Estimated by a model fitted to DFT

Task: estimate the surrogate r2SCAN+rVV10 result for K₂PtCl₄(001) on monoclinic HfZrO₄(001) [ferroelectric hafnia (100)].
Answer: work of interfacial separation 0.31 J m-2